At the ML-r2SCAN+rVV10 level, rhombohedral Mg(OH)F (R3m, rhombohedral) shows a shear modulus μ of 32.4 GPa.
According to ML-r2SCAN, monoclinic Ba4Pt2Ga3 (C2/m, monoclinic) has a shear modulus μ of 12.6 GPa.
At the ML-r2SCAN+rVV10 level, tetragonal Ba2SrTe2 (P4/mbm, tetragonal) shows a shear modulus μ of 18.1 GPa.
According to ML-PBEsol, Li7RhAu (P3m1) has a shear modulus μ of 11.9 GPa.